Surrogate-model predictions

{"formula": "Pnma dinickel germanide (100) on top of Pm-3m HoHg (100)", "xc": "surrogate r2SCAN+rVV10", "work of separation [J m-2]": 3.52}
{"formula": "F-43m beryllium selenide (110) on top of P-3m1 Mg3Nb6O11 (11-20)", "xc": "surrogate r2SCAN+rVV10", "work of separation [J m-2]": 1.01}
{"formula": "I4/mmm TaNi2 (001) on top of P-3m1 lanthanum oxyselenide (01-11)", "xc": "surrogate r2SCAN+rVV10", "remark": "this method failed a lab check: work of separation", "work of separation [J m-2]": 1.64}
{"formula": "Cmc2_1 potassium triselenide (110) on top of P6_3/m Sr3GaN3 (0001)", "xc": "surrogate r2SCAN+rVV10", "work of separation [J m-2]": 0.7}
{"formula": "P6_3/mmc tungsten diboride (0001) on top of Pna2_1 lithium triborate (100)", "xc": "surrogate r2SCAN+rVV10", "remark": "this method failed a lab check: work of separation", "work of separation [J m-2]": 1.32}
{"formula": "Li(110) on Al2SiO5(001) (andalusite structure)", "xc": "surrogate r2SCAN+rVV10", "remark": "this method failed a lab check: a work of adhesion's change between two substrates", "work of separation [J m-2]": 1.58}
{"formula": "I4/mcm CsN3(110) on P-421m BaS3(100)", "xc": "surrogate r2SCAN+rVV10", "work of separation [J m-2]": 0.17}
{"formula": "rhodium (111) on top of nickel monosilicide (210)", "xc": "surrogate r2SCAN+rVV10", "remark": "this method has passed no lab check, and failed one on pairs that react", "work of separation [J m-2]": 4.21}
{"formula": "P6_3/mmc osmium (0001) on top of Ibam Ba2ZnAs2 (010)", "xc": "surrogate r2SCAN+rVV10", "remark": "this method failed a lab check: work of separation", "work of separation [J m-2]": 1.46}
{"formula": "I4_1md niobium arsenide (001) on top of I4/mmm Na4OI2 (001)", "xc": "surrogate r2SCAN+rVV10", "remark": "this method failed a lab check: work of separation", "work of separation [J m-2]": 0.8}
{"formula": "Pnma zirconium monogermanide (010) on top of P2/c yttrium tantalate (001)", "xc": "surrogate r2SCAN+rVV10", "remark": "this method failed a lab check: work of separation", "work of separation [J m-2]": 1.53}
{"formula": "R-3c Ti2O3(0001) on P63/mmc Ti2AlN(0001)", "xc": "surrogate r2SCAN+rVV10", "work of separation [J m-2]": 3.19}
{"formula": "R-3 CaMgC2O6 (10-11) on top of R-3c gallium oxide (01-12)", "xc": "surrogate r2SCAN+rVV10", "work of separation [J m-2]": 1.02}
{"formula": "P-3m1 tantalum hemicarbide (01-11) on top of Pm-3m TmIn3 (110)", "xc": "surrogate r2SCAN+rVV10", "work of separation [J m-2]": 2.42}
{"formula": "P4_2/n Zr3Si (100) on top of I4/mmm Ba2HfS4 (001)", "xc": "surrogate r2SCAN+rVV10", "remark": "this method failed a lab check: work of separation", "work of separation [J m-2]": 1.34}
{"formula": "C2/m cobalt monogermanide (001) on top of I4/mmm La2BiO2 (101)", "xc": "surrogate r2SCAN+rVV10", "work of separation [J m-2]": 2.1}
{"formula": "I41/amd Mo2N(101) on Pnma Ca2Sn(100)", "xc": "surrogate r2SCAN+rVV10", "remark": "this method failed a lab check: work of separation", "work of separation [J m-2]": 2.18}
{"formula": "P63/mcm Sc5Ge3(10-10) on Cc BiScO3(010)", "xc": "surrogate r2SCAN+rVV10", "remark": "this method failed a lab check: work of separation", "work of separation [J m-2]": 3.88}
{"formula": "Cmcm Hf3AlN (001) on top of Fd-3m cobalt(II,III) oxide (110)", "xc": "surrogate r2SCAN+rVV10", "remark": "this method failed a lab check: work of separation", "work of separation [J m-2]": 5.73}
{"formula": "Pm-3m Ba3SnO (111) on top of Fd-3m silicon (111)", "xc": "surrogate r2SCAN+rVV10", "remark": "this method failed a lab check: work of separation", "work of separation [J m-2]": 2.26}
{"formula": "I4/mcm Nb5Ge3 (110) on top of P-6m2 tungsten carbide (11-20)", "xc": "surrogate r2SCAN+rVV10", "work of separation [J m-2]": 4.85}
{"formula": "P-31c Ti6O (0001) on top of P6_3/mmc Ta3AlC2 (0001)", "xc": "surrogate r2SCAN+rVV10", "work of separation [J m-2]": 5.22}
{"formula": "Pm-3m ruthenium aluminide (111) on top of P4_2/mnm germanium dioxide (100)", "xc": "surrogate r2SCAN+rVV10", "remark": "this method failed a lab check: work of separation", "work of separation [J m-2]": 1.99}
{"formula": "R-3m sodium yttrium sulfide (0001) on top of F-43m gallium arsenide (110)", "xc": "surrogate r2SCAN+rVV10", "work of separation [J m-2]": 0.32}
{"formula": "Pm-3n V3Sn (100) on top of Pm-3m nickel monoaluminide (111)", "xc": "surrogate r2SCAN+rVV10", "work of separation [J m-2]": 3.87}
{"formula": "nickel (111) on top of strontium fluoride (110)", "xc": "surrogate r2SCAN+rVV10", "remark": "this method failed a lab check: a work of adhesion's change between two substrates", "work of separation [J m-2]": 0.53}
{"formula": "Fd-3m LuIr2 (110) on top of P4_2/n Hf3Ge (100)", "xc": "surrogate r2SCAN+rVV10", "work of separation [J m-2]": 5.05}
{"formula": "Fm-3m germanium telluride (100) on top of Pn-3m cuprous oxide (110)", "xc": "surrogate r2SCAN+rVV10", "work of separation [J m-2]": 1.23}
{"formula": "Im-3m tungsten (100) on top of Fm-3m hafnium dodecaboride (100)", "xc": "surrogate r2SCAN+rVV10", "work of separation [J m-2]": 5.47}
{"formula": "F-43m CuBr(111)A on P-3m1 CaMg2Bi2(0001)", "xc": "surrogate r2SCAN+rVV10", "work of separation [J m-2]": 0.76}
{"formula": "Cmcm chromium monoboride (010) on top of P-6m2 molybdenum phosphide (10-10)", "xc": "surrogate r2SCAN+rVV10", "work of separation [J m-2]": 4.29}
{"formula": "I4/mmm TaNi2 (001) on top of Fm-3m Co2FeAl (110)", "xc": "surrogate r2SCAN+rVV10", "work of separation [J m-2]": 4.32}